# Output of a DFT surrogate for real and hypothetical materials (not simulated directly)

ML-r2SCAN+D3 gives amorphous Bi19Ge15S66 (remark: a learned potential made the glass) an energy of formation of -0.27 eV atom⁻¹.
ML-r²SCAN predicts that cubic CuZn4S4Cl in P2_13, #198 has a shear modulus G of 27.0 GPa.